Using Ag8H4F4P2S? Its ML-estimated atomic volume is 15.08 Å³.

Using Sr3CuP2O? Its ML-estimated atomic volume is 22.0 Å³.

Using GdHC4N9? Its ML-estimated atomic volume is 13.69 Å³.

Using Na3B2FeO6? Its ML-estimated atomic volume is 11.16 Å³.